Surrogate-model predictions

Compound & Functional & Remark & Ideal work of separation [J m-2] \\
\hline
Nd(0001)/Ir$_{2}$P(110) stack & ML-estimated r2SCAN+rVV10 & - & 3.91 \\
cubic ZrO$_{2}$(111)/La$_{2}$O$_{2}$S(0001) stack & ML-estimated r2SCAN+rVV10 & - & 0.98 \\
Fd-3m MgCu2(111) on P-3m1 La2O2Se(0001) & ML-estimated r2SCAN+rVV10 & this method failed a lab check: work of separation & 1.07 \\
TiN(100)/LaZn(100) stack & ML-estimated r2SCAN+rVV10 & - & 1.68 \\
Pnma SrTa2O6(100) on Pnma CaTiO3(100) & ML-estimated r2SCAN+rVV10 & - & 2.55 \\
Pm-3m YB6(110) on Pm-3m YPd3(110) & ML-estimated r2SCAN+rVV10 & - & 4.52 \\
Co$_{2}$Si(100)/Ba$_{2}$OTe(001) stack & ML-estimated r2SCAN+rVV10 & this method failed a lab check: work of separation & 1.53 \\
Pm-3m HoHg(110) on Cmcm ZrSi2(001) & ML-estimated r2SCAN+rVV10 & - & 2.4 \\
NbP(101)/NdSe(100) stack & ML-estimated r2SCAN+rVV10 & - & 2.17 \\
Ge(100)/SrHfO$_{3}$(001) stack & ML-estimated r2SCAN+rVV10 & - & 1.29 \\
KF(100)/SrHfO$_{3}$(010) stack & ML-estimated r2SCAN+rVV10 & - & 0.85 \\
Zr$_{3}$Te(110)/Sc$_{2}$C(0001) stack & ML-estimated r2SCAN+rVV10 & - & 2.71 \\
Pt(111) on NaTaO3(010) (orthorhombic perovskite structure) & ML-estimated r2SCAN+rVV10 & this method failed a lab check: a work of adhesion's change between two substrates & 0.87 \\
Ir$_{3}$Si(001)/AlN(11-20) stack & ML-estimated r2SCAN+rVV10 & this method failed a lab check: work of separation & 3.13 \\
P4/mmm FePt(101) on P-3m1 Pr2O2Se(0001) & ML-estimated r2SCAN+rVV10 & this method failed a lab check: work of separation & 1.47 \\
Pm-3m YMg(100) on Pm-3m RbCaF3(100) & ML-estimated r2SCAN+rVV10 & this method failed a lab check: work of separation & 0.79 \\